Output of a DFT surrogate for known or invented materials (not first-principles results):

the K<sub>x</sub>Na<sub>1−x</sub>NbO<sub>3</sub> (x = 0.5)/Sr<sub>0.5</sub>Ca<sub>0.5</sub>Hf<sub>0.75</sub>Sn<sub>0.25</sub>O<sub>3</sub> heterojunction grown on PbSnO<sub>3</sub>(001) was studied in an ML model of a dielectric-dependent hybrid+SOC (remark: this method failed a lab check), where its hole barrier from the first layer into the second equals 0.8 eV.
C<sub>12</sub>H<sub>14</sub>N<sub>2</sub>S<sub>6</sub> (P-1, triclinic) was studied in ML-r2SCAN+rVV10, where its mean electron mass equals 3 electron masses.
Rb<sub>8</sub>Ba<sub>3</sub>Cd<sub>6</sub>P<sub>12</sub> (P-3m1, trigonal) was studied in ML-DFT-HSE06, where its estimated band gap equals 1.0 eV.
the Hf<sub>7</sub>WC<sub>8</sub> (100) surface (P4<sub>3</sub>32, cubic) was studied in ML-RPBE, where its adsorption energy of OOH by RPBE equals 2.8 eV.
Within ML-DFT-r2SCAN, the Sr<sub>5</sub>CaLaNi<sub>5</sub> (100) surface (Amm2, orthorhombic) is found to have a surface energy of 0.4 J/m².
Within ML-r2SCAN+rVV10, single-layer ZrNCl/IrTe<sub>2</sub> is found to have a unrelaxed work of separation of 0.2 J/m².
Pd<sub>5</sub>B<sub>2</sub> (100) [C2/c] on PrBr<sub>3</sub> (10-10) [P6<sub>3</sub>/m] was studied in ML-r2SCAN+rVV10 with HSE06 band edges (remark: this method failed a lab check; 4f levels left out), where its electron barrier equals 1.2 eV.
Within ML-r2SCAN+rVV10, Y<sub>10</sub>Te<sub>19</sub> (P4<sub>2</sub>/n, tetragonal) is found to have a shear modulus of 33 GPa.
Within ML-DFT-r2SCAN, the (010) surface of Mo2DyCsO8 (P2/c) (remark: 4f levels left out) is found to have an ionization potential of 6.0 eV.
Within ML-DFT-r2SCAN, CaZnAs<sub>2</sub>O<sub>7</sub> (P2<sub>1</sub>/c, monoclinic) is found to have an electronic permittivity of 3.2.
K<sub>2</sub>UO<sub>4</sub> (I4/mmm, tetragonal) was studied in ML-DFT-r2SCAN (remark: without LO-TO splitting), where its top optical phonon equals 695 cm⁻¹.
Within ML-DFT-r2SCAN, Ti<sub>4</sub>Al<sub>2</sub>In<sub>3</sub> (C2/m, monoclinic) is found to have an energy of formation of -0.3 eV per atom.
Within ML-DFT-r2SCAN, amorphous aluminum tantalum titanium oxide (Al<sub>0.55</sub>Ta<sub>0.38</sub>Ti<sub>0.07</sub>O<sub>1.915</sub>) (remark: a learned potential made the glass) is found to have a static dielectric constant of 13.
Sb (0001) bonded to anti-rutile-structured Ti<sub>2</sub>N (110) was studied in ML-r2SCAN+rVV10 (remark: this method failed a lab check), where its work of separation equals 2.4 J/m².
MgNbB<sub>12</sub>MoIr<sub>9</sub> (P6<sub>3</sub>/mmc, hexagonal) was studied in ML-DFT-r2SCAN, where its shear modulus equals 136 GPa.
NaMo<sub>2</sub>SbO<sub>8</sub> (Cmcm, orthorhombic) was studied in ML-DFT-r2SCAN, where its static permittivity equals 13.
NaTaO3/KTaO3 on SrSnO3(001) was studied in an ML model of a dielectric-dependent hybrid+SOC (remark: this method failed a lab check), where its hole barrier from the first layer into the second equals 0.0 eV.
the Na<sub>2</sub>GeAs<sub>2</sub> (110) surface (Ibam, orthorhombic) (from the bulk band edges) was studied in ML-DFT-HSE06, where its ionization potential equals 3.2 eV.
MgTa<sub>2</sub>O<sub>6</sub> (100) [P4<sub>2</sub>/mnm] on top of La<sub>2</sub>Zr<sub>2</sub>O<sub>7</sub> (110) [Fd-3m] was studied in ML-r2SCAN+rVV10 with HSE06 band edges, where its valence offset (film less substrate) equals -0.4 eV.
Within ML-RPBE, the (111) surface of CaGa5Co8AgSn5 (P4/mmm) is found to have an adsorption energy of H by RPBE of -0.4 eV.
single-layer arsenene/TaN (100) was studied in ML-r2SCAN+rVV10 with HSE06 band edges (remark: this method failed a lab check), where its electron barrier equals 0.6 eV.
Zr in Ta at 900 K was studied in ML-DFT-r2SCAN, where its free energy of segregation to grain boundaries equals -0.5 eV.
Be (0001) bonded to rutile-structured RuO<sub>2</sub> (110) was studied in ML-r2SCAN+rVV10 (remark: this method failed a lab check), where its work of separation equals 3.3 J/m².
Within ML-r2SCAN+rVV10 with HSE06 band edges, Ir (001) bonded to B-type pentoxide-structured Nb<sub>2</sub>O<sub>5</sub> (110) is found to have an electron barrier of 1.4 eV.